{"formula": "RhBr2 bilayer", "xc": "ML-r2SCAN+rVV10", "remark": "this method failed a lab check", "work of separation W_sep [J m-2]": 0.248}
{"formula": "Na2PrZnBrF6", "sg": "Fd-3m", "xc": "ML-DFT (r2SCAN)", "hole mass [m_0]": 3.3}
{"formula": "V2PdN(111) surface", "sg": "Cmcm", "xc": "ML-DFT (r2SCAN)", "vacuum work function [eV]": 4.21}
{"formula": "ML Bi2Te3/TiTe2 interface", "xc": "ML-r2SCAN+rVV10", "unrelaxed work of adhesion [J m-2]": 0.25}
{"formula": "largely disordered Mo3Sn on an a-HfO2 substrate, with 2 O/nm² at the interface", "xc": "ML-DFT (r2SCAN)", "remark": "a learned potential made the glass", "unrelaxed W_sep [J m-2]": 2.27}
{"formula": "LaGaO3–CaZrxSn1−xO3 (x = 0.75) heterointerface (substrate: LSAT(001))", "xc": "an ML model of a dielectric-dependent hybrid+SOC", "remark": "this method failed a lab check", "conduction band offset Ec(second layer) − Ec(first layer) [eV]": 0.39}
{"formula": "MoB2(10−14) covered by Ca(001)", "xc": "ML-r2SCAN+rVV10", "remark": "this method failed a lab check", "W_sep [J m-2]": 2.44}
{"formula": "Lu16Gd15AuO48(01-15) surface", "sg": "R3", "xc": "ML-DFT (r2SCAN)", "E_surf [J m-2]": 1.24}
{"formula": "In3NbS4(100) surface", "sg": "P-43m", "case": "from the bulk band edges", "xc": "ML-hybrid DFT (HSE06)", "valence band maximum below the vacuum level [eV]": 5.30}
{"formula": "P63/mmc Zr3Al3C5(0001) on Pm-3m Ni3Ge(100), fit 3", "xc": "ML-r2SCAN+rVV10", "remark": "this method failed a lab check", "W_sep [J m-2]": 4.14}
{"formula": "amorphous In0.51Zn0.35Ge0.14O1.395", "xc": "ML-r2SCAN+rVV10", "remark": "a learned potential made the glass", "E_form [eV per atom]": -1.71}
{"formula": "Cmcm VB(001) on Fm-3m TaN(100)", "xc": "ML-r2SCAN+rVV10", "remark": "this method failed a lab check", "W_sep [J m-2]": 4.24}
{"formula": "ZrMnFeCo2Cu3", "sg": "F-43m", "xc": "ML-DFT (r2SCAN)", "B0 [GPa]": 150}
{"formula": "YCu2InO4", "sg": "P-3m1", "case": "at 300 K", "xc": "ML-DFT (r2SCAN)", "isotopically pure κph [W m⁻¹ K⁻¹]": 17.5}
{"formula": "MoSeO", "sg": "P-3m1", "case": "at 300 K", "xc": "ML-r2SCAN+rVV10", "isotopically pure κph [W m⁻¹ K⁻¹]": 57}
{"formula": "cubic Xe(111)/cubic Si(100) heterointerface, lattice match 3", "xc": "ML-r2SCAN+rVV10 with HSE06 band edges", "valence band offset Ev(film) − Ev(substrate) [eV]": -3.18}